Learned estimates of DFT results for materials that may not exist.

tetragonal Ga3Ge4InO12 (I41/amd) by an ML model of an optimally tuned hybrid with spin-orbit coupling => predicted band gap 4.59 eV
amorphous Mo50Ba37Zr13 oxide by ML-r2SCAN+rVV10 (remark: a learned potential made the glass) => formation energy -2.86 eV/atom
trigonal Al2Ge2O8Pb (P-3) by ML-r²SCAN => shear modulus 32.3 GPa
orthorhombic C5H9O4PS (Pna21) by ML-r2SCAN+rVV10 => bulk modulus 13.3 GPa
Dy12Ga36Ni2BPd9 (Cmmm) by ML-r²SCAN => plasma frequency 2.98 eV
TiO2-Y2O3 glass (molar ratio 91.3:8.7) by ML-r2SCAN+rVV10 (remark: a learned potential made the glass) => Young's modulus 124 GPa
monoclinic Br4STaTl (C2) by ML-r2SCAN+rVV10 => hole mass 1.27 m_e
S48Ge45Se7 glass by ML-r2SCAN+rVV10 (remark: a learned potential made the glass) => formation energy -0.19 eV/atom
(101)-oriented tetragonal Ca9Ni3O28Sn2Zr6 surface (I4/mmm) by an ML model of the study of adsorption in HSE06+D4 (starting from r2SCAN's structures) => adsorption energy of F by HSE06+D4 -0.55 eV
Si52Sb48 glass by ML-r2SCAN+rVV10 (remark: a learned potential made the glass) => density 4.59 g/cm³
InAlP2 (I4/mcm), P vacancy, in the growth that favours it most by ML-r2SCAN+rVV10 with HSE06 band edges (remark: further charges may be stable) => formation energy with Fermi level in mid gap 2.15 eV
monoclinic Cr2F2LiO4P (P21) by ML-HSE => predicted band gap 3.69 eV